All values below are estimates from a machine-learned model of what the named method would give, not calculations or measurements. Some random noise has been added.

For the trapping energy (energy released when the neutral cluster binds one more neutral interstitial) of an extra Ta atom between lattice sites trapped by the vacancy-dopant cluster Bi4V in Si, ML-predicted HSE06 yields 0.4 eV.
In the ML-predicted HSE06 description of a pair of adjacent defects in Si comprising S on a host lattice site and a single Zr atom replacing Si, the pair binding strength (energy by which the neutral pair lies below its separate neutral constituents) is 1.65 eV.
Going by ML-predicted HSE06, the neutral-state binding energy for N at an interstitial site in the first coordination shell of substitutional Na in Si should be about 2.4 eV.
We consider the defect in silicon made by adding a single vanadium interstitial to a vacancy decorated with two Al on adjacent substitutional sites, for which the ML-predicted HSE06 incremental binding energy (separate cluster and interstitial minus the combined complex, all neutral) is about 2.32 eV.
What does ML-predicted HSE06 give for the binding energy (cost of moving the two defects far apart, all species neutral) of SiGe, ordered as zinc blende (the real alloy is random) containing S on the Si sublattice and substitutional F on the Ge site as nearest neighbours? about 2.2 eV.
Within the ML-predicted HSE06 approximation, the trapping energy (energy released when the neutral cluster binds one more neutral interstitial) for the defect in Ge made by adding the Mn_i defect to the vacancy-dopant cluster C2V takes the value 4.63 eV.
The short answer is that the ML-predicted HSE06 sequential binding energy (energy with which the preformed neutral cluster holds one further neutral interstitial) for a single Ru interstitial bound to a monovacancy with one Se substituted in its first shell in Ge is 2.98 eV.
